Throughout this document, values are a machine-learned model's estimates of what the named functional would produce, not calculations or measurements. Some random noise has been added.

We report the ML-HSE06 trap binding energy (last interstitial only, all species neutral, positive if trapped) for the dopant-decorated vacancy As3V in germanium after capturing interstitial Ti as 2.5 eV.
Going by ML-HSE06, the pair stabilization energy (energy saved by combining two neutral defects into a neutral complex) for substitutional Mn on the Ge site directly beside an extra C atom between lattice sites in SiGe, ordered as zinc blende (the real alloy is random) should be 2.8 eV.
Property: relaxed work of adhesion; system: the Pd(111)/rutile-type RuO2(100) stack with Cl at a dose of 4.3e14 cm^-2 between the layers (remark: not checked against measurements); ML-r2SCAN value: 0.35 J/m2.
The short answer is that the ML-r2SCAN best-site segregation energy for the WGe2/Si(111) interface with the P_Si substitutional defect (remark: an idealized interface) is -1.2 eV.
Within the ML-r2SCAN approximation, the segregation energy (dopant energy at the best interface site minus that inside the semiconductor) for Ir2Si on Si(110) with Mo at an interstitial site at the interface (remark: an idealized interface) takes the value about -2.5 eV.
